ML estimates (not calculations):

ML-r2SCAN predicts that TiRhIr2 in P4/mmm, no. 123 has a bare plasma frequency ωpl of 6.11 eV. ML-r2SCAN gives GdPb3 in Pm-3m a bare plasma frequency ωpl of 5.98 eV. ML-r2SCAN predicts that Ca2ReC in P4/mmm, no. 123 has a bare plasma frequency ωpl of 3.80 eV. ML-r2SCAN+rVV10 gives MgMn4S8 in R-3m, no. 166 a bare plasma frequency ωpl of 2.08 eV. ML-r2SCAN, from the Fermi surface predicts that Hf9Nb9Hg4C17 in Pc, no. 7 has a ⟨ωp⟩ of 2.84 eV. ML-r2SCAN gives Y8RhIn2 in C2/m, no. 12 a bare plasma frequency ωpl of 1.80 eV. ML-r2SCAN+rVV10 gives Sr2Sn3TeAu in I4/m, no. 87 a bare plasma frequency ωpl of 2.86 eV. ML-r2SCAN predicts that V6SiB in Pmc21 has a bare plasma frequency ωpl of 2.61 eV. ML-r2SCAN predicts that TiRhIrSn in I-4m2 has a plasma energy ħω_p (r2SCAN) of 2.36 eV. ML-r2SCAN gives TbMn4Zn8 in I4/mmm, no. 139 a bare plasma frequency ωpl of 2.74 eV. ML-r2SCAN predicts that Be6V3CrTc2 in P321, no. 150 has a bare plasma frequency ωpl of 2.60 eV. ML-r2SCAN predicts that Nb2HfSi2 in P4/mbm has a bare plasma frequency ωpl of 2.72 eV. ML-r2SCAN predicts that MgRh4Ge6 in I-42m, no. 121 has a bare plasma frequency ωpl of 3.03 eV. ML-r2SCAN, from the Fermi surface gives Ag4IrCd in F-43m, no. 216 a ⟨ωp⟩ of 5.00 eV. ML-r2SCAN+rVV10 predicts that LaTaP2 in Cmcm, no. 63 has a bare plasma frequency ωpl of 2.49 eV. ML-r2SCAN predicts that SrPdPtTi5 in P4/nmm, no. 129 has a bare plasma frequency ωpl of 2.98 eV.